Crystal  Space group  Theory  Refractive index at 589 nm for light polarized along c
O₂RbSm  R-3m  ML-r2SCAN shifted to the HSE06 gap  1.83
As₃CsMg₄  P4/mmm  ML-r2SCAN shifted to the HSE06 gap  2.93
Ac9Y4Zn3In3S27  P1  ML-r2SCAN shifted to the HSE06 gap  2.56
Cl₄NiRb₂  I4/mmm  ML-r2SCAN+U+rVV10 shifted to the HSE06 gap  1.70
Cs₂Rb₆Sb₅Se₁₅  C222₁  ML-r2SCAN+rVV10 shifted to the HSE06 gap  2.66
calcite-type BaCO₃  -  ML-r2SCAN shifted to the HSE06 gap  1.58
Eu₃NbO₇  Cmcm  ML-r2SCAN shifted to the HSE06 gap  2.18
Ca₇F₁₉FrH₂Pb₃  P4/mmm  ML-r2SCAN shifted to the HSE06 gap  1.65
NbS₂Se₂Tl₃  Fmm2  ML-r2SCAN+rVV10 shifted to the HSE06 gap  3.13
Br₄InRb₂Tl  P2/m  ML-r2SCAN+rVV10 shifted to the HSE06 gap  1.96
CdSe  R3m  ML-r2SCAN+rVV10 shifted to the HSE06 gap  2.68
MnFe(SHfN)4  I-4  ML-r2SCAN shifted to the HSE06 gap  3.02